Surrogate-model predictions

With ML-estimated DFT-r2SCAN, we obtain for diffusion of O-site Te via O vacancies in θ-Al2O3 in C2/m, No. 12 (2+ charge state) a migration barrier of 2.95 eV. With ML-predicted DFT-HSE06, we obtain for the Ga-Ni pair (Ga(Y)–Ni(Y)) in C-type Y2O3 (remark: shallow levels aren't counted) a (+1/+2) level relative to the valence band maximum of 0.53 eV.